Values estimated by a neural network for materials that may not exist:

With an ML model of a dielectric-dependent hybrid with spin–orbit coupling, we obtain for the K0.5Ag0.5TaO3–BaSnO3 heterointerface, coherently strained to (001)-oriented YLuO3 (remark: this method failed a lab check) a valence band offset of K0.5Ag0.5TaO3 with respect to BaSnO3 of 0.66 eV.